Q: What does ML-r2SCAN on a learned potential's paths give for vacancy-mediated rhenium self-diffusion in hexagonal Zn2Fe6Re9Rh11 (space group P-6m2, no. 187) (path: the easiest)?
A: The barrier height for migration is 2.52 eV.